Predictions of a model fitted to DFT for possibly hypothetical materials (not first-principles results).

Au₄ZnGa₂ (space group R3̄m) by ML-r2SCAN => estimated electronic band gap 0.0 eV
Cs2InBr3F2 (space group P4/mmm) by ML-HSE06 => mh* 2.1 m_0
Cs2PdO2 (space group I4/mmm), neutral Pd vacancy, Pd-rich by ML-r2SCAN+rVV10 => defect formation enthalpy ΔHf 1.9 eV
HgₓZn₁₋ₓTe (x = 0.6875)/HgₓMg₁₋ₓTe (x = 0.125) heterojunction grown on CdTe(110) by ML-HSE06 + spin-orbit coupling (remark: this method failed a lab check) => valence band offset ΔEv (positive if lower in Hg₀.₁₂₅Mg₀.₈₇₅Te) 0.9 eV
a-Ge–Ti–Pb–La–O (23.6 at.% Ge, 4.6 at.% Ti, 4.2 at.% Pb, 2.8 at.% La and 64.8 at.% O) by ML-r2SCAN with HSE06's shift (remark: a learned potential made the glass; this method failed a lab check) => estimated Tauc gap 4.4 eV
Ba₃C₃N₃F₅ (space group Cmcm), (011) surface by ML-r2SCAN+rVV10 => ionization energy 5.8 eV
Mn2In2O7 (space group Fd-3m), Mn migration by the vacancy mechanism, charge: 3, path: the easiest by ML-r2SCAN on a learned potential's paths => migration energy 2.5 eV
orthorhombic HfSi(001)/TiO₂(101) [I4₁/amd] by ML-r2SCAN+rVV10 with HSE06 band edges (remark: this method failed a lab check) => n-type Schottky barrier 0.1 eV
LaSbO4 (space group C2/c), neutral O vacancy, O-rich by ML-r2SCAN => defect formation enthalpy ΔHf 3.0 eV
amorphous Ba61Zr39 oxide by ML-r2SCAN+rVV10 (remark: a learned potential made the glass) => E-modulus 56 GPa
Hg0.6875Zn0.3125Te/CdTe on CdTe(110) by ML-HSE06 + spin-orbit coupling (remark: this method failed a lab check) => valence band offset ΔEv (positive if lower in CdTe) 0.4 eV
Li₄Ca₃Si₂N₆ (space group C2/m), (001) surface, from the bulk band edges by ML-r2SCAN => ionization energy 2.7 eV
CaZrO₃ (calcium zirconate) (space group P2₁3), (111) surface, from the bulk band edges by ML-HSE06 => ionization energy 6.9 eV
a-Bi–Nb–Ti–O (26.2 at.% Bi, 7.7 at.% Nb, 2.6 at.% Ti and 63.6 at.% O) by ML-r2SCAN+rVV10 (remark: a learned potential made the glass) => E-modulus 53 GPa
monolayer MoTe2 on Pt3Sn(111) by ML-r2SCAN+rVV10 => unrelaxed work of adhesion 1.1 J/m²
Ca₂Y₂Sc₃Si₈Mo₃ (space group Pnma), (010) surface by ML-r2SCAN+rVV10 => workfunction 4.0 eV